Estimates, from a fitted model

# ML-estimated E_g [eV]
NaGeP = 1.25
P21/c Na3TlSnSe4 = 1.88
CsErZnPdS5 = 1.67
Si0.42Ge0.58 = 0.98
Gd0.92Y0.08FeAsO = 0.35
Ga0.2Fe0.8N = 0.61
Sr2S3AsN = 2.46
ScSe2 = 0.85
AlSb0.97Bi0.03 = 1.55
SrBiO2F = 3.44
Cd2.55Zn0.45P2 = 0.79
Cs1.7Rb0.3WCl6 = 1.76
EuFeGe2O7 = 2.78
Sm3Rb3Cd3IrSe11 = 1.75
BaBi2O4 = 3.00
GaN0.95Ni0.05 = 2.88
IrMnSe3 = 0.65
Li2EuGe0.9Sn0.1S4 = 2.48
Na2KN (#225) = 1.19
P-1 SrBi2Ge3O10 = 3.51
TlZnO3 = 2.05
Na2SiNiO4 = 4.11
PbBr0.5Cl1.5 = 4.14
MnFeH2O4 = 1.80